Calculated results with some random noise added

Hf0.5Zr0.5O2 in hafnia's polar orthorhombic form, with Hf and Zr in alternate (001) planes, nearest-neighbor pair of tungsten on the hafnium site and magnesium replacing a hafnium atom by approximate HSE06 (remark: some electrons of Mg_Hf–W_Hf(-6) may be the host's own; Mg_Hf–W_Hf(-6) may not be converged; some electrons of W_Hf(-4) may be the host's own) -> association energy for Mg_Hf(-2) + W_Hf(-4) → Mg_Hf–W_Hf(-6) -1.17 eV
monoclinic HfO2 (space group P21/c), complex of Al replacing a Hf atom and a Zr_Hf substitution by approximate HSE06 -> stabilization energy of the pair in Al_Hf(0) + Zr_Hf(0) → Al_Hf–Zr_Hf(0) 0.34 eV
4H-SiC (space group P63mc), vanadium (V, which isn't a vacancy) on Si's site next to interstitial C by approximate hybrid DFT (HSE06) -> binding energy (positive if they attract) (between neutral defects) 1.96 eV
alpha-GaN, As_N-Fe_Ga complex by approximate HSE06 -> pair binding energy for a Fermi level at the conduction band's bottom 0.47 eV